ML-DFT-HSE06 predicts that Fe on Sc's site in CaSc2O4 in Cmcm (remark: further charges may be stable) has a (0/-1) charge transition level above the VBM of 2.77 eV.

ML-DFT-HSE06 gives Li on Mg's site in MgCd4Te5 in R3m (remark: further charges may be stable) a (0/-1) charge transition level above the VBM of 0.08 eV.

ML-r²SCAN with HSE06 band edges predicts that N on O's site in Ag2W2O7 in P-1 (remark: further charges may be stable) has a (0/-1) charge transition level above the VBM of 0.86 eV.

ML-r²SCAN with HSE06 band edges predicts that Ce on Na's site in Na2CN2 in I4/mmm (remark: further charges may be stable) has a (0/-1) charge transition level above the VBM of 4.08 eV.

ML-DFT-HSE06 gives Ru on the Sr site (Ru_Sr) in Sr4SbPO in I4mm, #107 (remark: further charges may be stable) a (0/-1) charge transition level above the VBM of 1.09 eV.

ML-DFT-HSE06 predicts that Sn on the Bi site (Sn_Bi) in K2SrMgBi2 in Pmc2_1, #26 (remark: further charges may be stable) has a (0/-1) charge transition level above the VBM of 0.27 eV.

ML-r²SCAN+rVV10 with HSE06 band edges predicts that Sn on Sb's site in ScSb3Te6 in R-3m (remark: further charges may be stable) has a (0/-1) charge transition level above the VBM of 0.00 eV.

ML-r²SCAN+rVV10 with HSE06 band edges predicts that Er on Li's site in LiAlTe2 in I-42d (remark: further charges may be stable; 4f levels left out) has a (0/-1) charge transition level above the VBM of 2.95 eV.

ML-r²SCAN with HSE06 band edges gives a missing As atom (v_As) in BeCdGe2As4 in I-4, #82 (remark: further charges may be stable) a (0/-1) charge transition level above the VBM of 0.30 eV.

ML-r²SCAN with HSE06 band edges predicts that Al on the Ti site (Al_Ti) in CaMg3Ti8O20 in P3_121, #152 (remark: further charges may be stable) has a (0/-1) charge transition level above the VBM of 1.12 eV.

ML-r²SCAN with HSE06 band edges gives Li on the Sr site (Li_Sr) in Sr3MgPtO6 in R-3c, #167 (remark: further charges may be stable) a (0/-1) charge transition level above the VBM of 0.92 eV.

ML-DFT-HSE06 gives I on O's site in Rb2WO4 in C2/m (remark: further charges may be stable) a (0/-1) charge transition level above the VBM of 5.06 eV.

ML-r²SCAN with HSE06 band edges gives Li on the Sr site (Li_Sr) in SrZnPF in P4/nmm, #129 (remark: further charges may be stable) a (0/-1) charge transition level above the VBM of 0.03 eV.

ML-r²SCAN with HSE06 band edges predicts that Ca on the F site (Ca_F) in SrCaSi2F12 in P-42m, #111 (remark: further charges may be stable) has a (0/-1) charge transition level above the VBM of 8.33 eV.

ML-DFT-HSE06 gives a S self-interstitial (S_i) in Pd3P2S8 in P-3m1, #164 (remark: further charges may be stable) a (0/-1) charge transition level above the VBM of 2.21 eV.

ML-DFT-HSE06 predicts that a missing S atom (v_S) in BaPr2CoS5 in I4/mcm, #140 (remark: further charges may be stable; 4f levels left out) has a (0/-1) charge transition level above the VBM of 2.24 eV.